Wherever a method is named below, the value is a machine-learned estimate of what it would give, not a calculation or measurement. Some random noise has been added.

Estimated binding energy (positive if they attract) (between neutral defects) for Re on Al's site next to interstitial Mn in α-Al2O3 (R-3c) (ML-estimated DFT-HSE06): 2.5 eV.
Note that the ML-estimated DFT-HSE06 binding energy (positive if they attract) (between neutral defects) for the Si_O–Cu_Hf complex in ferroelectric orthorhombic hafnium(IV) oxide is 6.35 eV.
For the bromine-hafnium pair (Br_Sb–Hf_i) in GaSb, the ML-estimated DFT-HSE06 binding energy Eb (positive = bound) for neutral defects is 1.1 eV.
For Ta at a site normally held by Mo and the Ag adatom on neighbouring sites in ML MoSe<sub>2</sub>, ML-estimated DFT-HSE06 gives the pairing energy (isolated neutral defects minus neutral pair, positive if bound) as about 2.2 eV.
Density functional theory with ML-estimated DFT-HSE06 puts the pairing energy (isolated neutral defects minus neutral pair, positive if bound) for the F-on-S substitution and an added Ti atom on top of the layer side by side in ML MoS<sub>2</sub> at 3.1 eV.
Note that the ML-estimated DFT-HSE06 binding energy (positive if they attract) (between neutral defects) for the Sb-Sb pair (Sb_{O}–Sb_{O}) in rhombohedral perovskite lanthanum aluminum oxide is 2.3 eV.
If you need the binding energy (neutral pair from neutral constituents, isolated defects minus complex) for the Sr_{In}–Naᵢ complex in bixbyite indium oxide, ML-estimated DFT-HSE06 gives 3.3 eV.
For Sb on Se's site next to interstitial S in 2H-WSe2 (P63/mmc), the binding energy (positive if they attract) (between neutral defects) expected from ML-estimated DFT-HSE06 is 0.2 eV.
Q: What is the ML-estimated DFT-HSE06 complex binding energy (neutral pair from neutral constituents, energy cost of separating the pair) for the silver interstitial paired with the vanadium interstitial in C (Fd$\bar{3}$m)? A: 4.00 eV.
